Machine-learning estimates, not calculations

{"compound": "orthorhombic Pd3S(001)/tetragonal NbPd3(101) interface", "method": "ML-estimated r2SCAN+rVV10", "work of separation per unit area [J/m²]": 4.61}
{"compound": "Fm-3m NaBr(110) on Ima2 Sr2In2O5(100)", "method": "ML-estimated r2SCAN+rVV10", "work of separation per unit area [J/m²]": 0.67}
{"compound": "L12 VIr3(110)/monoclinic Cu2GeSe3(010) interface", "method": "ML-estimated r2SCAN+rVV10", "remark": "this method failed a lab check: work of separation", "work of separation per unit area [J/m²]": 3.15}
{"compound": "orthorhombic NiSi(111)/cubic TaC(100) interface", "method": "ML-estimated r2SCAN+rVV10", "work of separation per unit area [J/m²]": 2.6}
{"compound": "oP10-CrB4(101)/fluorite-type HgF2(100) interface", "method": "ML-estimated r2SCAN+rVV10", "remark": "this method failed a lab check: work of separation", "work of separation per unit area [J/m²]": 3.38}
{"compound": "hexagonal ScB2(10-11)/tetragonal TaO2(100) interface", "method": "ML-estimated r2SCAN+rVV10", "work of separation per unit area [J/m²]": 1.84}
{"compound": "P-6m2 MoP(10-10) on Pnma Ni2Si(100)", "method": "ML-estimated r2SCAN+rVV10", "work of separation per unit area [J/m²]": 3.43}
{"compound": "cubic Ir(111)/hexagonal NbSi2(10-11) interface", "method": "ML-estimated r2SCAN+rVV10", "work of separation per unit area [J/m²]": 4.8}